Please note that all values here are machine-learned estimates of the indicated method's results, not actual calculations or measurements. Some random noise has been added.

The entry for a nearest-neighbor Agᵢ–Oᵢ pair in diamond cubic silicon (Fd-3m) records the estimated HSE06 binding energy (positive if they attract) (between neutral defects) as about 0.0 eV.
Estimated HSE06 interstitial trapping energy for a vacancy whose nearest neighbours include four Ga in diamond cubic silicon with a single Cl interstitial attached (remark: all defects neutral): 5.6 eV.
We report the estimated HSE06 total binding energy (neutral cluster relative to all its separate neutral parts, positive if bound) for a vacancy decorated with one Se and one Te on adjacent substitutional sites in Si as 5.6 eV.
The value we adopt for the estimated HSE06 interstitial binding energy (relative to the existing neutral cluster and a distant neutral interstitial, positive if bound) of Ni at an interstitial site held at a cluster of three Sn substituted next to a vacancy in diamond-cubic Ge (Fd-3m) is 1.83 eV.
In estimated HSE06, the full dissociation energy (cost of separating the cluster into a vacancy and individual dopants, all neutral) associated with a vacancy whose nearest neighbours include one B and one Sb in diamond cubic Si (Fd-3m) is 2.5 eV.
When the complex formed by a Ge-site vacancy and Si-site Br in zinc-blende SiGe (atomically ordered alloy) is treated with estimated HSE06, the binding energy (neutral pair from neutral constituents, positive = bound) is 2.77 eV.
Estimated HSE06 | the complex formed when Ag at an interstitial site joins a monovacancy with one N substituted in its first shell in Ge | interstitial binding energy (relative to the existing neutral cluster and a distant neutral interstitial, positive if bound) | 4.2 eV
Note on a substitutional Mo impurity next to a substitutional Pt impurity (Mo(Ge)–Pt(Ge)) in Ge: pair binding energy (neutral pair from neutral constituents, positive = bound) with estimated HSE06 is 0.8 eV.
Note that the estimated HSE06 Eb (positive means attraction) for neutral defects for As on Si's site next to Li on Si's site in zinc-blende SiGe (F-43m, an ordered alloy) is about 1.3 eV.
The value we adopt for the estimated HSE06 sequential binding energy (energy with which the preformed neutral cluster holds one further neutral interstitial) of one Ag atom in an interstitial position held at a cluster of two Sb substituted next to a vacancy in diamond-cubic Ge (Fd-3m) is 2.79 eV.
